Surrogate-model predictions

compound, functional, remark, result
cubic Cu3Au (110)/tetragonal Rb2CaH4 (001), ML-estimated r2SCAN+rVV10, this method failed a lab check: work of separation, ideal work of separation (W_sep) 0.88 J/m²
hexagonal HfB2 (11-20)/tetragonal TiAl3 (001), ML-estimated r2SCAN+rVV10, -, ideal work of separation (W_sep) 4.19 J/m²
cubic MgAg (100)/cubic LuPd (100), ML-estimated r2SCAN+rVV10, -, ideal work of separation (W_sep) 3.14 J/m²
hexagonal LiO (11-20)/orthorhombic LaCrO3 (100), ML-estimated r2SCAN+rVV10, -, ideal work of separation (W_sep) 2.08 J/m²
CoAl(110) on Sr-ended SrZrO3(101) (orthorhombic perovskite structure), ML-estimated r2SCAN+rVV10, this method failed a lab check: a work of adhesion's change between two substrates, separation work 1.24 J/m²
TiAl (101)/zircon-structured YVO4 (110), ML-estimated r2SCAN+rVV10, this method failed a lab check: a work of adhesion's change between two substrates, separation work 1.74 J/m²
AlB2-type YbSi2 (11-21)/chalcopyrite CuBS2 (110), ML-estimated r2SCAN+rVV10, this method failed a lab check: work of separation, ideal work of separation (W_sep) 1.33 J/m²
P42/n Nb3Si(100) on Fm-3m LiCl(100), ML-estimated r2SCAN+rVV10, this method failed a lab check: work of separation, ideal work of separation (W_sep) 0.71 J/m²
tetragonal YSi2 (101)/tetragonal Pd4S (100), ML-estimated r2SCAN+rVV10, -, ideal work of separation (W_sep) 3.66 J/m²
Cmcm CrB(010) on Pm-3m Cu3Au(100), ML-estimated r2SCAN+rVV10, -, ideal work of separation (W_sep) 3.81 J/m²
SiC (110) [F-43m]/trigonal BaZnO2 (10-10), ML-estimated r2SCAN+rVV10, -, ideal work of separation (W_sep) 2.72 J/m²
cubic AgSbF6 (100)/orthorhombic RuSb2 (101), ML-estimated r2SCAN+rVV10, -, ideal work of separation (W_sep) 1 J/m²
hexagonal LaSeF (0001)/cubic BaF2 (111), ML-estimated r2SCAN+rVV10, -, ideal work of separation (W_sep) 0.85 J/m²
trigonal Ti2O (0001)/cubic Yb (110), ML-estimated r2SCAN+rVV10, -, ideal work of separation (W_sep) 2.38 J/m²
cubic DyH2 (111)/cubic MnS (100), ML-estimated r2SCAN+rVV10, this method failed a lab check: work of separation, ideal work of separation (W_sep) 1.2 J/m²
tetragonal Zr3Te (100)/cubic NbC (100), ML-estimated r2SCAN+rVV10, -, ideal work of separation (W_sep) 2.27 J/m²
trigonal NiTe2 (0001)/orthorhombic NiSi (001), ML-estimated r2SCAN+rVV10, -, ideal work of separation (W_sep) 1.24 J/m²
delafossite PtCoO2 (0001)/cubic K2Se (111), ML-estimated r2SCAN+rVV10, this method failed a lab check: work of separation, ideal work of separation (W_sep) 1.23 J/m²
tetragonal CuAu (110)/rhombohedral RbTmS2 (0001), ML-estimated r2SCAN+rVV10, this method failed a lab check: work of separation, ideal work of separation (W_sep) 0.39 J/m²
hexagonal CrSb (10-10)/fcc Al (110), ML-estimated r2SCAN+rVV10, -, ideal work of separation (W_sep) 1.68 J/m²
body-centered tetragonal In (001)/cubic LuS (100), ML-estimated r2SCAN+rVV10, -, ideal work of separation (W_sep) 1.11 J/m²
cubic YMg (100)/orthorhombic FeP2 (101), ML-estimated r2SCAN+rVV10, this method failed a lab check: work of separation, ideal work of separation (W_sep) 3.45 J/m²
Fm-3m PmPo(100) on P4/mmm FePt(001), ML-estimated r2SCAN+rVV10, -, ideal work of separation (W_sep) 2.5 J/m²
Pm-3m Cu3Au(110) on P-4m2 CdZnTe2(100) [zincblende (110)], ML-estimated r2SCAN+rVV10, this method failed a lab check: work of separation, ideal work of separation (W_sep) 1.34 J/m²